Learned estimates of DFT results.

We ran ML-r2SCAN+rVV10 with HSE06 band edges on a MgF$_2$(110) (P4$_2$/mnm)/InNbO$_4$(010) (P2/c) stack and found that its barrier height for holes going from MgF$_2$ to InNbO$_4$ is -2.66 eV.

We ran ML-DFT-r2SCAN on the (10$\bar{1}$1) K$_2$Ag$_2$NpTe$_4$ surface (P$\bar{3}$, #147) and found that its surface energy is 0.28 J/m².

We ran ML-DFT-PBEsol on La$_4$Zn$_3$Fe$_9$C$_{11}$ (C2, #5) and found that its modulus of rigidity is 79 GPa.

We ran ML-RPBE on the (001) TbCuPd$_3$Pt$_5$ surface (I$\bar{4}$2m, #121) and found that its RPBE ΔE$_{ads}$(*H) is -0.40 eV.

When Ba$_2$Ca$_2$ZnCo$_5$C$_5$ (P2$_1$/m, #11) is calculated with ML-DFT-r2SCAN, the estimated band gap E$_g$ is 0.00 eV.

When I-42d CuInS2(101) on I41md NbAs(001), fit 2 is calculated with ML-r2SCAN+rVV10 (remark: this method failed a lab check), the interface separation energy is 2.82 J/m².

When CaSnGeO$_5$ (P$\bar{1}$, #2) is calculated with ML-DFT-r2SCAN, the bulk modulus K is 109 GPa.

We ran ML-r2SCAN+rVV10 on I4/mmm NbPd3(001) on P6/mmm NbB2(0001), fit 2 (remark: this method failed a lab check) and found that its interface separation energy is 5.33 J/m².

We ran ML-DFT-r2SCAN on Ge$_4$GaSn$_3$ (Pmm2, #25) and found that its estimated band gap E$_g$ is 0.00 eV.

We ran ML-DFT-r2SCAN on the (21-31) surface of Sc3Fe3AlGe2 (P-62m) and found that its surface energy is 1.73 J/m².

We ran ML-r2SCAN with HSE06 band edges on Cr on the Si site (Cr$_\text{Si}$) in barium tetragermanate-type BaSi$_4$O$_9$ (P321, #150) (in the growth environment that most promotes this defect) (remark: further charges may be stable) and found that its defect formation energy at mid-gap is 0.82 eV.

When glassy titanium germanium oxynitride (Ti$_{0.52}$Ge$_{0.48}$O$_{1.357}$N$_{0.429}$) is calculated with ML-DFT-r2SCAN (remark: a learned potential made the glass), the ΔE$_f$ is -2.08 eV/atom.

We ran an ML model of a dielectric-dependent hybrid + SOC on Ca0.5Pb0.5HfO3/Sr0.5Pb0.5Hf0.75Sn0.25O3 on PrScO3(001) (remark: this method failed a lab check) and found that its barrier height for electrons going from Ca$_{0.5}$Pb$_{0.5}$HfO$_3$ to Sr$_{0.5}$Pb$_{0.5}$Hf$_{0.75}$Sn$_{0.25}$O$_3$ is -0.56 eV.

When Mo2SiGa (I4/mmm) is calculated with ML-DFT-r2SCAN, the estimated band gap E$_g$ is 0.00 eV.

When In3Mo4Se8 (R-3m) is calculated with ML-DFT-PBEsol, the intrinsic resistivity at 300 K is 200 μΩ cm.

When the BiSc0.25Al0.75O3/LaAlO3 heterojunction, (001) orientation, at the in-plane lattice constant of LaGaO3 is calculated with an ML model of a dielectric-dependent hybrid + SOC (remark: this method failed a lab check), the barrier height for electrons going from BiAl$_{0.75}$Sc$_{0.25}$O$_3$ to LaAlO$_3$ is 1.55 eV.

When the Sr2Mg4Cu4Si2TeAu4 (100) surface (Pbam) is calculated with ML-DFT-r2SCAN, the surface energy is 0.84 J/m².

We ran ML-r2SCAN+rVV10 on the RhNiTe$_4$ homobilayer (remark: this method failed a lab check) and found that its separation work is 0.743 J/m².

We ran ML-r2SCAN+rVV10 with HSE06 band edges on Pm-3m HoRh(110) on P4/mbm RbAlF4(001) (remark: this method failed a lab check; 4f levels left out) and found that its Schottky barrier Φ$_n$ is 4.27 eV.

When Pd$_3$Pb on top of GaP(001) is calculated with ML-r2SCAN with HSE06 band edges (remark: this method failed a lab check), the Schottky barrier Φ$_n$ is 1.33 eV.

We ran ML-RPBE on the (120) In$_{15}$Sb$_3$As$_2$O$_{15}$ surface (Pna2$_1$, #33) and found that its RPBE ΔE$_{ads}$(*C) is 3.81 eV.

When Ti$_2$Pd$_3$ on top of AlN(000$\bar{1}$) is calculated with ML-DFT-r2SCAN, the interface energy is 1.95 J/m².

We ran ML-r2SCAN+U+rVV10 on CaY$_4$CoO$_{14}$ (Cmc2$_1$, #36) and found that its enthalpy of formation is -2.32 eV/atom.

We ran ML-DFT-r2SCAN on the (0001) Hf$_2$N$_2$I surface (P$\bar{3}$m1, #164) and found that its surface energy is 0.05 J/m².